orthorhombic Sc₂Zn₂Ga in Cmmm; ML-r2SCAN; 11 component of the elastic stiffness tensor in Voigt notation: 143 GPa
Bi3InTe6 in R3m; ML-r2SCAN; 11 component of the elastic stiffness tensor in Voigt notation: 62 GPa
hexagonal La₃RhGa in P6₃/mcm; ML-r2SCAN; 11 component of the elastic stiffness tensor in Voigt notation: 71 GPa
Zn9InBi2 in P4/mmm; ML-r2SCAN; 11 component of the elastic stiffness tensor in Voigt notation: 80 GPa
CaScGeF in P4/nmm; ML-r2SCAN; 11 component of the elastic stiffness tensor in Voigt notation: 122 GPa
orthorhombic Ca₆IrZr in C222₁; ML-r2SCAN; 11 component of the elastic stiffness tensor in Voigt notation: 45 GPa
cubic CuNb₄Se₈ in F4̄3m; ML-r2SCAN; 11 component of the elastic stiffness tensor in Voigt notation: 107 GPa
Cd3Te2S in P2/m; ML-r2SCAN+rVV10 and r2SCAN; 11 component of the elastic stiffness tensor in Voigt notation: 64 GPa
triclinic SrHf₁₅O₃₁ in P1; ML-r2SCAN; 11 component of the elastic stiffness tensor in Voigt notation: 336 GPa
cubic Cu₃CrSe₄ in P4̄3m; ML-r2SCAN; 11 component of the elastic stiffness tensor in Voigt notation: 63 GPa
monoclinic Zr₂RuGe₂ in C2/m; ML-r2SCAN; 11 component of the elastic stiffness tensor in Voigt notation: 252 GPa
orthorhombic GaOCl in Pca2₁; ML-r2SCAN+rVV10; 11 component of the elastic stiffness tensor in Voigt notation: 61 GPa
rhombohedral K₃YIr₆O₁₉ in R3; ML-r2SCAN; 11 component of the elastic stiffness tensor in Voigt notation: 174 GPa
orthorhombic CrGaSe₃ in Cmc2₁; ML-r2SCAN+rVV10; 11 component of the elastic stiffness tensor in Voigt notation: 101 GPa
tetragonal TiSc₂SnN in P4/mmm; ML-r2SCAN+rVV10; 11 component of the elastic stiffness tensor in Voigt notation: 217 GPa
orthorhombic Hf₃Ge in Amm2; ML-r2SCAN; 11 component of the elastic stiffness tensor in Voigt notation: 219 GPa
rhombohedral Y₅Th₃N₈ in R3̄m; ML-r2SCAN; 11 component of the elastic stiffness tensor in Voigt notation: 319 GPa
orthorhombic Sm₃RhSi₂ in Pnma; ML-r2SCAN; 11 component of the elastic stiffness tensor in Voigt notation: 126 GPa
Zn2CrV3O8 in R-3; ML-r2SCAN+U; 11 component of the elastic stiffness tensor in Voigt notation: 299 GPa
orthorhombic Sc₂ZnN in Cmcm; ML-r2SCAN; 11 component of the elastic stiffness tensor in Voigt notation: 220 GPa
orthorhombic VMoRuPt in Pmmm; ML-r2SCAN; 11 component of the elastic stiffness tensor in Voigt notation: 395 GPa
tetragonal SrAg₈In₄ in I4/mmm; ML-r2SCAN; 11 component of the elastic stiffness tensor in Voigt notation: 113 GPa
rhombohedral AcSr₃Ir₈ in R3m; ML-r2SCAN; 11 component of the elastic stiffness tensor in Voigt notation: 240 GPa
tetragonal HfIr₄Cu₃ in I4/mmm; ML-r2SCAN; 11 component of the elastic stiffness tensor in Voigt notation: 365 GPa